These calculated values have been blurred a little, so none is exact.

According to approximate HSE06, the E(-/2-) - E_VBM for the carbon–vacancy complex (CSi–VSi) in 4H-silicon carbide (P6_3mc, No. 186) (remark: C_Si–v_Si can rearrange into a lower defect) equals 2.21 eV.
Method: approximate r2SCAN; property: E(2+/+) - E_VBM; structure: Be on Ga's site next to Be on Ga's site in β-Ga2O3 (C2/m) (remark: the host may rearrange around Be_Ga–Be_Ga(+2); the host may rearrange around Be_Ga–Be_Ga(+1)); value: -0.1 eV.
Evaluating the E(0/-) - E_VBM for the fluorine–titanium complex (FC–TiSi) in 4H-silicon carbide (P6_3mc, No. 186) with approximate HSE06 gives about 2.80 eV.
With exchange and correlation described by approximate PBE0, the E(2+/+) - E_VBM for the strontium–titanium complex (SrHf–TiHf) in ferroelectric orthorhombic hafnium oxide (remark: the host may rearrange around Sr_Hf–Ti_Hf(+2); the host may rearrange around Sr_Hf–Ti_Hf(+1)) is about 1.01 eV.
The approximate HSE06 functional places the E(+/0) - E_VBM for the beryllium–fluorine complex (Be_Ga–F_i) in wurtzite gallium nitride (P6_3mc, No. 186) (remark: Be_Ga–F_i(+1) can rearrange into a lower defect; Be_Ga–F_i can rearrange into a lower defect) at 0.16 eV.
The E(3-/4-) - E_VBM that approximate HSE06 assigns to Mg on Hf's site next to Ti on Hf's site in monoclinic HfO2 (P21/c) (remark: Mg_Hf–Ti_Hf(-4) may not be converged) is about 5.60 eV.
[approximate r2SCAN] The E(-/2-) - E_VBM for the boron–carbon complex (BN–CN) in h-boron nitride (P6_3/mmc, No. 194) is 3.79 eV.
Applied to C on O's site next to a vacancy of O in HfO2 (Pca21) (remark: the host may rearrange around C_O–v_O(+8); C_O–v_O(+8) may not be converged; the host may rearrange around C_O–v_O(+6); C_O–v_O(+6) may not be converged), approximate PBE0 gives the E(8+/6+) - E_VBM as 1.9 eV.
Within the approximate HSE06 approximation, the E(+/-) - E_VBM for the lanthanum–vacancy complex (LaZr–VO) in zirconium silicate (ZrSiO4) (I4_1/amd, No. 141) takes the value about 3.8 eV.
For the E(0/-) - E_VBM of the boron–silicon complex (BN–SiB) in hexagonal boron nitride, approximate PBE0 yields 3.60 eV.
System: C on Si's site next to a vacancy of Si in alpha-quartz SiO2 (P3221) (remark: the host may rearrange around C_Si–v_Si(-1); C_Si–v_Si(-2) has rearranged away from the named sites; the host may rearrange around C_Si–v_Si(-2); C_Si–v_Si(-2) may not be converged; C_Si–v_Si can rearrange into a lower defect); functional: approximate r2SCAN; E(-/2-) - E_VBM: about 2.90 eV.
We consider the sulfur–tin complex (SO–SnHf) in monoclinic hafnium oxide (P2_1/c, No. 14) (remark: the host may rearrange around S_O–Sn_Hf(+6); S_O–Sn_Hf(+6) may not be converged; a level of S_O–Sn_Hf may be missing), for which the approximate HSE06 E(6+/4+) - E_VBM is 1.38 eV.
The value we adopt for the approximate HSE06 E(2+/+) - E_VBM of the calcium–germanium complex (CaY–GeY) in bixbyite yttrium oxide is about 0.20 eV.
The approximate PBE0 value of the E(+/0) - E_VBM for the yttrium–zirconium complex (YAl–ZrAl) in 2H-aluminum nitride is 4.6 eV.
